ML-r2SCAN predicts that the ZrVSi/CdTe(001) interface has an interfacial energy γ of 0.28 J/m².
ML-r2SCAN+rVV10 predicts that the (210) surface of IrZn2Sb (space group P41212) has an E_vac − EF of 4.51 eV.
ML-r2SCAN+rVV10 gives triclinic C2H14Mn2N2O10P2 (space group P1) an effective mass of electrons of 0.70 m_0.
ML-r2SCAN+rVV10 gives a cubic AlAs(110)/orthorhombic ZrSi2(010) stack (remark: this method failed a lab check) an ideal work of separation (W_sep) of 1.95 J/m².
ML-r2SCAN, quasi-harmonic to first order predicts that rhombohedral Rb8Sr6Lu6SnSe7O42 (space group R-3) has a r2SCAN-calculated average linear thermal expansivity at T = 300 K of 9.5 ×10⁻⁶ K⁻¹.
ML-r2SCAN gives monoclinic BaSrInSn3Pt (space group C2/m) an unscreened plasma frequency of 3.04 eV.
ML-r2SCAN gives a neutral Mo vacancy defect (v_Mo) in trigonal MoAlSn (space group P3212) (under molybdenum-rich conditions) a formation energy E_f of 1.66 eV.
ML-r2SCAN+rVV10 gives tetragonal Cs4HfSe4 (space group I-42m) an effective mass of a hole (m*h) of 3.7 m_0.